Estimates, from a fitted model

For each compound: ML-estimated band gap [eV]; ML-estimated volume per atom [Å³/atom]; ML-estimated thermal conductivity [W/(cm K)]
AgH2Cl0.95Tc0.05O5: 3.3, 11.9, 0.0095
AlHgO3: 2.9, 10.8, 0.052
TbPrO3: 4.9, 14.9, 0.0202
Rb2SeI6: 1.3, 41, 0.00458
NaAs0.04P0.96O3: 6.6, 13.0, 0.0193
Bi2Se2.8S0.2: 0.51, 28, 0.0076
NiO3: 1.2, 9.9, 0.147
Cu3NaO6Zr2: 3.3, 13.6, 0.0279
Zn0.83Ca0.17O: 3.5, 12.7, 0.066
Ga3SbS6: 2.5, 23, 0.0137
Mo2S0.75Te0.25Br2: 1.4, 24, 0.0115
praseodymium titanate (Pr2Ti2O7): 3.4, 12.4, 0.0176
TlV0.05Cr0.95O3: 1.6, 11.2, 0.0327
Na0.6K0.4BiO3: 2.4, 15.4, 0.0266
Li0.95Na0.05ErSe2: 2.8, 23, 0.0209
Cs3Sb1.95Bi0.05Br9: 2.5, 38, 0.00305
H2CFBr: 6.0, 14.9, 0.0137
BaSb2Se3.6Te0.4: 1.1, 30, 0.0051
Zn0.99Pt0.01S: 3.6, 19.8, 0.170
NiCo2(AsO4)2: 3.2, 11.5, 0.0321
CdN1.8I0.2H6Cl2: 4.5, 13.1, 0.0113
Rh2WO6: 1.1, 10.7, 0.092
Cs2Mg0.92Zn0.08Ge3Se8: 2.1, 31, 0.0057
K2Y2Er2S7: 3.0, 26, 0.0196
In1.77Cu0.23Se2.6: 1.2, 28, 0.0168
Tl2Ge0.96Si0.04Te3: 0.45, 32, 0.00362
trigonal Se0.2SiS1.8 (#164): 3.2, 25, 0.0413
Ge4P4Ru: 1.5, 17.8, 0.069
AgGaGeSe0.8S3.2: 2.7, 23, 0.0069
CdS0.52Te0.48: 1.7, 29, 0.0289
K2TiF5.76Br0.24: 4.6, 15.5, 0.0159
As0.25P0.75SbS4: 2.1, 25, 0.0120